Surrogate-model predictions

Compound; Method; Remark; W_sep [J/m2]
R-3c AlF3(01-12) on C2/m MgV2O6(001); ML-estimated r²SCAN+rVV10; -; 0.62
Pm-3m TlBr(110) on Ibam SiS2(100); ML-estimated r²SCAN+rVV10; -; 0.16
SnS2(0001) covered by Nb2B3(010); ML-estimated r²SCAN+rVV10; this method failed a lab check: work of separation; 2.95
I4/mcm Ta2Ni(101) on Fm-3m Cu(100); ML-estimated r²SCAN+rVV10; -; 4.2
GaO2H(100) covered by BaSe(100); ML-estimated r²SCAN+rVV10; -; 0.63
AuBr(001) covered by Ag(110); ML-estimated r²SCAN+rVV10; this method failed a lab check: work of separation; 0.59
tetragonal BaTiO3(110) covered by hexagonal MoS2(0001); ML-estimated r²SCAN+rVV10; -; 0.34
BaMgF4(010) covered by TaSe3(001); ML-estimated r²SCAN+rVV10; this method failed a lab check: work of separation; 0.23
Pnnm CrB4(101) on Ibam SiS2(110); ML-estimated r²SCAN+rVV10; this method failed a lab check: work of separation; 0.42
hexagonal ZnS(10-10) [4H polytype] covered by tetragonal PbTiO3(100); ML-estimated r²SCAN+rVV10; -; 0.84
AlTaO4(010) covered by MnAs(10-10); ML-estimated r²SCAN+rVV10; this method failed a lab check: work of separation; 0.44
ThN(111) covered by Ta(110); ML-estimated r²SCAN+rVV10; -; 3.38
Ta(110) on NbN(110) (rock salt structure); ML-estimated r²SCAN+rVV10; this method has passed no lab check, and failed one on pairs that react; 4.19
C2/c SrGeO3(10-1) on P2/c GdTaO4(11-1); ML-estimated r²SCAN+rVV10; -; 1.17
FePt(101) covered by HfTe2(0001); ML-estimated r²SCAN+rVV10; -; 0.9
BiO2(111) covered by LiPd(10-10); ML-estimated r²SCAN+rVV10; this method failed a lab check: work of separation; 3.16
P63/mmc Hf(10-11) on Fd-3m LaPt2(110); ML-estimated r²SCAN+rVV10; -; 3.95
TaN(11-20) (P-6m2) covered by Pt2B(10-10); ML-estimated r²SCAN+rVV10; -; 4.35
CuAl2(101) covered by PdGa(100); ML-estimated r²SCAN+rVV10; -; 2.45
Nb(110)/V-terminated V3Si(001) interface; ML-estimated r²SCAN+rVV10; this method has passed no lab check, and failed one on pairs that react; 4.23
MgO(100) covered by SrPd5(10-10); ML-estimated r²SCAN+rVV10; this method failed a lab check: work of separation; 0.98
CaTe(100) covered by tetragonal GeO2(100); ML-estimated r²SCAN+rVV10; -; 0.79
Nb5Si3(110) covered by W5Si3(110); ML-estimated r²SCAN+rVV10; -; 5.77
Fm-3m SrS(100) on Cmcm BaZnOS(010); ML-estimated r²SCAN+rVV10; -; 0.34
Sn(110) covered by CoSn2(101); ML-estimated r²SCAN+rVV10; -; 1.53
monoclinic HfZrO4(102) [ferroelectric hafnia (210)] covered by ZnO(11-20); ML-estimated r²SCAN+rVV10; -; 1.57
Pnma Co2Si(100) on R-3m RbTmO2(10-14); ML-estimated r²SCAN+rVV10; this method failed a lab check: work of separation; 1.83
TaAs2(10-1) covered by BaPd(010); ML-estimated r²SCAN+rVV10; -; 1.52
rhombohedral BaTiO3(11-20) covered by PdSe2(001); ML-estimated r²SCAN+rVV10; -; 0.44
SnO2(100) covered by Os(0001); ML-estimated r²SCAN+rVV10; this method failed a lab check: work of separation; 1.89
PbTe(110) covered by NdSb(100); ML-estimated r²SCAN+rVV10; this method failed a lab check: work of separation; 0.65
Sr3Sn2O7(100) covered by BaCu2O2(001); ML-estimated r²SCAN+rVV10; -; 1.79